Compound	Theory	Schottky barrier Φ_n [eV]
Co (0001) on a BeAl2O4 (100) substrate	ML-r²SCAN+rVV10 with HSE06 band edges	5.12
Tl (0001) on a KBr (001) substrate	ML-r²SCAN+rVV10 with HSE06 band edges	2.12